Every entry in this file is a machine-learned estimate of what the listed functional would return, not a calculated or measured result. Some random noise has been added.

With exchange and correlation described by ML-estimated DFT (r2SCAN), the bulk-to-interface segregation energy for gallium on a host lattice site placed at the NiGe (MnP type)-on-Si(001) interface (remark: an idealized interface) is -1.14 eV.
Estimated segregation energy per atom (most stable interface position minus a position inside the semiconductor) for a single bismuth atom replacing Si at the ZrMo2/Si(111) interface (remark: an idealized interface) (ML-estimated DFT (r2SCAN)): -0.93 eV.
With ML-estimated DFT (r2SCAN), the energy of segregation (dopant at the optimal interface site minus dopant in the semiconductor) for an interstitial molybdenum atom located at the Si(001)/NbNi3 boundary (remark: an idealized interface) is -1.8 eV.
We consider the complex formed when the manganese interstitial joins the dopant-decorated vacancy Sb4V in Si-I (remark: all defects neutral), for which the ML-estimated hybrid DFT (HSE06) binding energy of the added interstitial is 1.41 eV.
Note on a Pd–Si defect pair (PdMo–SiMo) in 2H-MoS$_2$: pairing energy (positive = bound) for neutral pair from neutral constituents with ML-estimated hybrid DFT (HSE06) is 0.97 eV.
The ML-estimated hybrid DFT (HSE06) result for the association energy (> 0 is attractive) for neutral defects of a vacancy of Ga next to Co on In's site in CuAu-I ordered InGaAs2 (P-4m2, an ordered alloy) is 0.8 eV.
Our ML-estimated hybrid DFT (HSE06) estimate of the binding energy of the complex for neutral pair from neutral constituents (energy cost of separating the pair) for the Ru–Sr complex (Ruᵢ–Sr_In) in CuAu-type GaInAs₂ (an ordered alloy) is 1.2 eV.
What does ML-estimated hybrid DFT (HSE06) give for the total cluster binding energy of the vacancy-dopant cluster PBe2V in diamond cubic silicon (remark: all defects neutral)? 4.8 eV.
Entry for one silver atom in an interstitial position held at a monovacancy with two As substituted in its first shell in diamond-cubic Ge (Fd-3m): ML-estimated hybrid DFT (HSE06) attachment energy (one extra neutral interstitial joining a neutral cluster, positive if bound) = 3.3 eV.
For reference, the ML-estimated DFT (r2SCAN) interfacial segregation energy (energy at the preferred interface site, taking the semiconductor interior as zero) for an interface between Ti3Cu4 and Si(001) containing aluminum substituting for Si (remark: an idealized interface) is -0.8 eV.
We report the ML-estimated DFT (r2SCAN) interfacial dopant segregation energy for the TiB2 (AlB2 type)/Si(111) heterointerface hosting the P_Si substitutional defect (remark: an idealized interface) as about -1.3 eV.
For the pairing energy (neutral defects, positive = bound) for a Pd–Ti defect pair (Pd_i–Ti_i) in beta-Ga2O3 (C2/m), the ML-estimated hybrid DFT (HSE06) value is 0.6 eV.
Evaluating the binding energy (cost of moving the two defects far apart, all species neutral) for the first-neighbour pair formed by substitutional iron on the W site and an added palladium atom on top of the layer in ML WSe2 with ML-estimated hybrid DFT (HSE06) gives about 2.3 eV.
